Surrogate-model predictions

crystal & system & theory & binding energy (positive if they attract) (Al_La(+1) + Ti_La(+1) → Al_La–Ti_La(+2)) [eV] \\
\hline
A-type La$_2$O$_3$ & (Al$_{La}$–Ti$_{La}$) defect complex & surrogate HSE06 & 0.15 \\